Estimates from a network trained on simulations for materials that may not exist (not calculations).

[ML-r2SCAN+rVV10 with HSE06 band edges] MgV2O6(001)/Zr3GeO8(103): valence offset (film less substrate) = -0.22 eV